Values estimated by a neural network (not simulated directly)

ML-r2SCAN+rVV10 gives melt-quenched amorphous Si-C-H (38 at.% C and 7 at.% H, balance Si, density 2.381 g/cm³) (remark: a learned potential made the glass) an E of 166 GPa.
ML-r2SCAN+rVV10 with HSE06 band edges gives Y(0001) deposited on KCl(110) a φBn of 1.10 eV.
ML-r2SCAN+U and HSE06 predicts that Al₃H₆O₁₄RbW₂ (R3̄m, rhombohedral) has a total (electronic + ionic) dielectric constant of 5.96.
ML-r2SCAN with HSE06 band edges predicts that the HfRh/ZnTe(110) interface (remark: this method failed a lab check) has a φBn of 0.86 eV.
ML-r2SCAN+rVV10 with HSE06 band edges gives Pnma MoGe2(100) on Fd-3m ZnAl2O4(100), fit 3 (remark: this method failed a lab check) a φBn of 2.31 eV.
ML-r2SCANh predicts that CaO₂Sr (I4₁/amd, tetragonal) (remark: without LO-TO splitting) has a highest optical phonon frequency at Γ of 386 cm^-1.
ML-r2SCAN with HSE06 band edges predicts that the Hf₅Si₃/InGaP₂(001) interface (remark: this method failed a lab check) has a φBn of 0.80 eV.
ML-r2SCAN gives AlAs₃Ga₂MgO (P6₃mc, hexagonal) (temperature: 300) an isotropic average of the lattice thermal conductivity tensor at 300 K without isotopic disorder (phonon Boltzmann equation, r2SCAN meta-GGA) of 15.3 W/mK.